Surrogate-model predictions

O2 Ti1 in I4₁/amd, Hfᵢ diffusion, anatase, +2 charge state
functional: ML-estimated HSE06
migration barrier: 1.82 eV

zircon-type HfSiO₄, Sr–Ge defect pair (SrHf–GeHf)
functional: ML-predicted HSE06
Eb ((Ge_{Hf}–Sr_{Hf}) (q = -4) formed from Ge_{Hf} (q = -2) + Sr_{Hf} (q = -2), positive if bound): -1.01 eV

corundum (Al₂O₃), Li–C defect pair (Liᵢ–C_{Al})
functional: ML-HSE06
remark: shallow levels aren't counted
charge-state transition level (+3/+2) referenced to the VBM: 0.16 eV

monoclinic HfO2 in P21/c, Y on Hf's site next to a vacancy of Hf
functional: ML-predicted HSE06
remark: shallow levels aren't counted
charge-state transition level (−1/−3) referenced to the VBM: 2.16 eV

h-BN in P63/mmc, Mg on B's site next to Sn on B's site
functional: ML-HSE06
Eb ((Mg_{B}–Sn_{B}) (q = -2) formed from Mg_{B} (q = -1) + Sn_{B} (q = -1), positive if bound): 0.03 eV

cubic InP in F4̄3m, vacancy–B defect pair (VIn–BIn)
functional: ML-estimated HSE06
Eb ((B_{In}–V_{In}) (q = 0) formed from B_{In} (q = 0) + V_{In} (q = 0), positive if bound): 0.16 eV

O2 Zr1 in P2₁/c, Scᵢ diffusion, monoclinic, +1 charge state
functional: ML-predicted r²SCAN
migration barrier: 2.38 eV

CuAu-I ordered InGaAs₂ in P4̄m2, Li–Al defect pair (Liᵢ–Al_{In}), atomically ordered alloy
functional: ML-HSE06
Eb ((Al_{In}–Liᵢ) (q = +1) formed from Al_{In} (q = 0) + Liᵢ (q = +1), positive if bound): -0.11 eV